Surrogate-model predictions (not calculations):

compound; space group; system; method; result
Sr₂CdSe₂F₁₄; P1̄; temperature: 300 K; ML-r²SCAN; kL (no isotope scattering) 0.98 W/m-K
K2Er2O(BO3)2; P21/c; at 300 K; ML-r²SCAN; kL (no isotope scattering) 1.84 W/m-K
Ca₃In₂O₃S₄; Cm; temperature: 300 K; ML-r²SCAN; kL (no isotope scattering) 3.14 W/m-K
Ca₃Ge₂O₇; I4/mmm; temperature: 300; ML-r²SCAN; κL (avg., isotopically pure, 300 K, r2SCAN-BTE) 7.3 W/m-K
BaLaTaO₅; P1̄; temperature: 300; ML-r²SCAN; κL (avg., isotopically pure, 300 K, r2SCAN-BTE) 2.33 W/m-K
Ga₄B₆O₁₅; R3; temperature: 300 K; ML-r²SCAN; kL (no isotope scattering) 7.8 W/m-K
Rb₃GdV₂O₈; P3̄m1; temperature: 300 K; ML-r²SCAN; kL (no isotope scattering) 0.93 W/m-K
Au₄TiS₄; P4̄3m; temperature: 300; ML-r²SCAN; κL (avg., isotopically pure, 300 K, r2SCAN-BTE) 0.56 W/m-K
HfGeS4; Cmc21; at 300 K; ML-r2SCAN+rVV10; kL (no isotope scattering) 10.5 W/m-K
BeGaAlSe₄; I4̄; -; ML-r2SCAN+rVV10; κL (avg., isotopically pure, 300 K, r2SCAN-BTE) 14.2 W/m-K
Y₃BeNb₃As₂O₁₈; P2₁; -; ML-r²SCAN; κL (avg., isotopically pure, 300 K, r2SCAN-BTE) 2.63 W/m-K
monoclinic ZnWO₄; -; temperature: 300 K; ML-r²SCAN; kL (no isotope scattering) 4.5 W/m-K
RbCu₂TeI₄; Ama2; -; ML-r²SCAN; κL (avg., isotopically pure, 300 K, r2SCAN-BTE) 0.247 W/m-K
Na2ZnSiS4; Pmn21; at 300 K; ML-r2SCAN+rVV10; kL (no isotope scattering) 2.06 W/m-K
NaAs; P2₁/c; -; ML-r²SCAN; κL (avg., isotopically pure, 300 K, r2SCAN-BTE) 1.03 W/m-K
Sr3V2O8; Cmce; -; ML-r²SCAN; κL (avg., isotopically pure, 300 K, r2SCAN-BTE) 1.37 W/m-K